Surrogate-model predictions

## β-gallium oxide, Fe on the Ga site next to C on the O site
ML-estimated hybrid DFT (HSE06) results
binding energy (positive if they attract) (C_O(+4) + Fe_Ga(0) → C_O–Fe_Ga(+4)): -0.02 eV

## cubic boron arsenide [F4̄3m, cubic], O interstitial defect next to N on the As site
ML-estimated hybrid DFT (HSE06) results
binding energy (positive if they attract) (Fermi level at the valence band's top): 0.97 eV